Surrogate-model predictions

In(101)/Ta₂Se(001) | ML-predicted r2SCAN+rVV10 | interface separation energy: 0.55 J/m²
RuO₂(101)/Hf(0001) | ML-predicted r2SCAN+rVV10 | interface separation energy: 6.02 J/m²
PbTe(100)/Ag₂O(100) | ML-predicted r2SCAN+rVV10 | interface separation energy: 1.5 J/m²
Nb(100)/Li₃Sb(100) | ML-predicted r2SCAN+rVV10 (remark: this method failed a lab check: work of separation) | interface separation energy: 1.44 J/m²
PtTe₂(0001)/DyCl₃(001) | ML-predicted r2SCAN+rVV10 (remark: this method failed a lab check: work of separation) | interface separation energy: 0.2 J/m²
CuNbO₃(110)/YF₃(010) | ML-predicted r2SCAN+rVV10 | interface separation energy: 0.77 J/m²
Nb₅N₆(0001)/Mg₃Sb₂(0001) | ML-predicted r2SCAN+rVV10 (remark: this method failed a lab check: work of separation) | interface separation energy: 2.03 J/m²
TiSi₂(111) [Fddd]/Ti₃Ge(110) | ML-predicted r2SCAN+rVV10 | interface separation energy: 3.18 J/m²